Estimated by a model fitted to DFT

crystal	system	theory	binding energy of the neutral pair [eV]
theta-Al2O3	complex of La substituting for Al and F at a site normally held by O at nearest-neighbour separation	surrogate HSE06	0.97